Mg2GaAsN4(230) (space group Pmn2_1, No. 31) was studied in ML-r2SCAN+rVV10, where its γ_surf equals 1.72 J m-2.